Estimated by a model fitted to DFT

- P63mc Ru7B3(0001) on P-3m1 Ti2O(0001): ML-estimated r²SCAN+rVV10 ideal work of separation (W_sep) 6.34 J/m2
- C2/c Ta6S(100) on P21/c TaON(100): ML-estimated r²SCAN+rVV10 (remark: this method failed a lab check: work of separation) ideal work of separation (W_sep) 2.32 J/m2